{"compound": "amorphous B51H49 at 2.753 g/cm³", "method": "ML-r²SCAN+rVV10", "remark": "a learned potential made the glass", "formation energy [eV/atom]": 0.2}
{"compound": "Hf0.65Ba0.35O0.949N0.467 glass", "method": "ML-r²SCAN+rVV10", "remark": "a learned potential made the glass", "formation energy [eV/atom]": -2.9}
{"compound": "non-crystalline Co42Cr42Zr16", "method": "ML-DFT-r2SCAN", "remark": "a learned potential made the glass", "formation energy [eV/atom]": 0.2}
{"compound": "51.3SiO2-26.7SrO-19.5WO3-2.6Bi2O3 glass (mol%)", "method": "ML-r²SCAN+rVV10", "remark": "a learned potential made the glass", "formation energy [eV/atom]": -2.9}
{"compound": "Sb37Ge30S33 glass", "method": "ML-r²SCAN+rVV10", "remark": "a learned potential made the glass", "formation energy [eV/atom]": 0.0}
{"compound": "37.6Al2O3-49.6HfO2-12.8Nb2O5 glass (mol%)", "method": "ML-r²SCAN+rVV10", "remark": "a learned potential made the glass", "formation energy [eV/atom]": -3.3}
{"compound": "Zr69Zn20N11 glass", "method": "ML-DFT-r2SCAN", "remark": "a learned potential made the glass", "formation energy [eV/atom]": -0.4}
{"compound": "Sb26P13Ge10S51 glass", "method": "ML-r²SCAN+rVV10", "remark": "a learned potential made the glass", "formation energy [eV/atom]": -0.2}
{"compound": "Si0.92Mg0.05B0.03O1.456N0.32 glass", "method": "ML-r²SCAN+rVV10", "remark": "a learned potential made the glass", "formation energy [eV/atom]": -2.5}
{"compound": "Ga34As17Se49 glass", "method": "ML-r²SCAN+rVV10", "remark": "a learned potential made the glass", "formation energy [eV/atom]": -0.4}
{"compound": "amorphous Ge4Se40Te56", "method": "ML-r²SCAN+rVV10", "remark": "a learned potential made the glass", "formation energy [eV/atom]": 0.1}
{"compound": "amorphous Sb13Li7Se65Te15", "method": "ML-r²SCAN+rVV10", "remark": "a learned potential made the glass", "formation energy [eV/atom]": -0.1}